Sr$_{4}$SnTe$_{5}$ [Cmm2] by ML-r2SCAN+rVV10 and r2SCAN -> max. piezo charge constant d (shear mode) 24 pC/N
SrCaBeAs$_{2}$ [Cmc2$_{1}$] by ML-r2SCAN+rVV10 and r2SCAN -> max. piezo charge constant d (shear mode) 28 pC/N
V$_{2}$InIrBrF$_{8}$ [Cc] by ML-r2SCAN+U and HSE06 -> max. piezo charge constant d (shear mode) 17 pC/N
AgCd$_{2}$InSe$_{4}$ [I$\bar{4}$2m] by ML-r2SCAN+rVV10 and r2SCAN -> max. piezo charge constant d (shear mode) 13 pC/N
CaSr$_{3}$Sb$_{2}$O [Cc] by ML-r2SCAN+rVV10 and r2SCAN -> max. piezo charge constant d (shear mode) 25 pC/N
Y$_{3}$ClO$_{7}$ [C222$_{1}$] by ML-r2SCAN and HSE06 -> max. piezo charge constant d (shear mode) 4 pC/N
NiHf$_{2}$SnO$_{6}$ [Amm2] by ML-r2SCAN -> max. piezo charge constant d (shear mode) 38 pC/N
AgCu$_{2}$TaS$_{4}$ [P$\bar{4}$2m] by ML-r2SCAN -> max. piezo charge constant d (shear mode) 5 pC/N
AuGaSeS [Cc] by ML-r2SCAN -> max. piezo charge constant d (shear mode) 13 pC/N
CaBi$_{2}$Nb$_{2}$O$_{9}$ [Imm2] by ML-r2SCAN -> max. piezo charge constant d (shear mode) 123 pC/N
Mg$_{2}$As$_{2}$Se$_{6}$ [Pc] by ML-r2SCAN+rVV10 and r2SCAN -> max. piezo charge constant d (shear mode) 7 pC/N
Zn$_{2}$Mo$_{3}$O$_{8}$ [P6$_{3}$mc] by ML-r2SCAN+U and HSE06 -> max. piezo charge constant d (shear mode) 2.1 pC/N
Ba2MgSi2O7 [P-421m] by ML-r2SCAN -> max. piezo charge constant d (shear mode) 2.2 pC/N
Al$_{2}$HgAs$_{2}$P$_{2}$ [P2$_{1}$] by ML-r2SCAN -> max. piezo charge constant d (shear mode) 3.3 pC/N
MgCdZnF$_{6}$ [P1] by ML-r2SCAN -> max. piezo charge constant d (shear mode) 7 pC/N
Hf2In3BTeS2O11 [P63] by ML-r2SCAN -> max. piezo charge constant d (shear mode) 10 pC/N
CdNi$_{3}$O$_{4}$ [P3m1] by ML-r2SCAN -> max. piezo charge constant d (shear mode) 14 pC/N
HfZrPbO6 [Cc] by ML-r2SCAN+U and HSE06 -> max. piezo charge constant d (shear mode) 7 pC/N
CoGeS$_{3}$ [C222$_{1}$] by ML-r2SCAN -> max. piezo charge constant d (shear mode) 3.1 pC/N
NaZnPS$_{4}$ [Pna2$_{1}$] by ML-r2SCAN -> max. piezo charge constant d (shear mode) 16 pC/N
Sr$_{14}$Si$_{3}$As$_{12}$ [R3] by ML-r2SCAN+rVV10 and r2SCAN -> max. piezo charge constant d (shear mode) 9 pC/N
BeMoSeS3 [P-6m2] by ML-r2SCAN+rVV10 and r2SCAN -> max. piezo charge constant d (shear mode) 1.6 pC/N
CaDy$_{2}$Ta$_{2}$O$_{9}$ [Cmc2$_{1}$] by ML-r2SCAN -> max. piezo charge constant d (shear mode) 14 pC/N
Mg$_{3}$P$_{11}$ [Cm] by ML-r2SCAN -> max. piezo charge constant d (shear mode) 6 pC/N
AgLaO2 [I-42d] by ML-r2SCAN -> max. piezo charge constant d (shear mode) 21 pC/N
Na3Ca3GaP4 [P63mc] by ML-r2SCAN+rVV10 and r2SCAN -> max. piezo charge constant d (shear mode) 12 pC/N
Cu$_{2}$ZnGeTe$_{2}$S$_{2}$ [Pmn2$_{1}$] by ML-r2SCAN -> max. piezo charge constant d (shear mode) 1.9 pC/N
Cd$_{15}$As$_{12}$P$_{8}$ [P2$_{1}$] by ML-r2SCAN+rVV10 and r2SCAN -> max. piezo charge constant d (shear mode) 5 pC/N
AgB$_{2}$O$_{4}$ [I$\bar{4}$2d] by ML-r2SCAN and HSE06 -> max. piezo charge constant d (shear mode) 1.5 pC/N
BaGaSbO [P6$_{3}$mc] by ML-r2SCAN -> max. piezo charge constant d (shear mode) 11 pC/N
NaH$_{2}$AsO$_{4}$ [Pna2$_{1}$] by ML-r2SCAN -> max. piezo charge constant d (shear mode) 11 pC/N
CaBi3Ge3Sb5O24 [P3] by ML-r2SCAN -> max. piezo charge constant d (shear mode) 6 pC/N